# Machine-learning estimates for known or invented materials (not simulated directly)

When orthorhombic Sm2S3 (samarium sesquisulfide) (space group Pnma) is calculated with ML-HSE06+D3 (remark: 4f levels left out), the predicted band gap is 1.3 eV.